Surrogate-model predictions for real and hypothetical materials (not calculations):

| formula | symmetry | method | energy of formation [eV/atom] |
|---|---|---|---|
| Ba₂SeS | P6₃/mmc | ML-r²SCAN+rVV10 | -2.4 |
| Ba₄PdAs | P2/m | ML-r²SCAN+rVV10 | -0.7 |
| TiHg₂Cd | Pm3̄m | ML-DFT (r2SCAN) | 0.0 |
| Mg₂₃SnN₁₆ | I4̄3m | ML-DFT (r2SCAN) | -0.8 |
| BaSr₂CaTi₄O₁₂ | I4mm | ML-r²SCAN+rVV10 | -3.5 |
| CaCd(AsO4)F | C2/c | ML-r²SCAN+U | -2.3 |
| Zr₃In₂Ga₆Ir₂₀Pt | I4mm | ML-DFT (r2SCAN) | -0.5 |
| Pa₃Rh₃Sb₄ | I4̄3d | ML-HSE06+D3 | -0.9 |
| NaLiBrCl | R3m | ML-DFT (r2SCAN) | -1.9 |
| Y2ScTaMnP4 | Pnma | ML-DFT (r2SCAN) | -1.3 |
| SrZr7Ta12Ga8Sn8 | P-1 | ML-DFT (r2SCAN) | -0.4 |
| BeAlAsPo | R3m | ML-r²SCAN+rVV10 | -0.3 |